Surrogate-model predictions

Calculations on the hexagonal BaAg5 (0001)/orthorhombic ScAlN2 (100) [wurtzite (11-20)] interface with estimated r²SCAN+rVV10 (remark: this method failed a lab check: work of separation) yield a work of separation per unit area of 1.3 J/m^2.
Calculations on the hexagonal PtSb (10-11)/cubic YP (100) interface with estimated r²SCAN+rVV10 yield a work of separation per unit area of 1.7 J/m^2.
With estimated r²SCAN+rVV10, we obtain for Cmc21 MoP2(111) on Fdd2 Au2O3(100) (remark: this method failed a lab check: work of separation) a work of separation per unit area of 2.7 J/m^2.
With estimated r²SCAN+rVV10, we obtain for R32 Ni3S2(01-12) on Cmmm BiTi8O7(010) a work of separation per unit area of 2 J/m^2.
Calculations on the orthorhombic BiTi8O7 (010)/rhombohedral Ca2AsI (0001) interface with estimated r²SCAN+rVV10 (remark: this method failed a lab check: work of separation) yield a work of separation per unit area of 0.4 J/m^2.
With estimated r²SCAN+rVV10, we obtain for Fm-3m YP(100) on Fd-3m LaRh2(100) a work of separation per unit area of 2.3 J/m^2.
With estimated r²SCAN+rVV10, we obtain for I-42d AgGaTe2(110) on Fm-3m SnF3(110) a work of separation per unit area of 0.4 J/m^2.
Calculations on the monoclinic YNbO4 (010)/orthorhombic Ca2Sn (001) interface with estimated r²SCAN+rVV10 yield a work of separation per unit area of 1 J/m^2.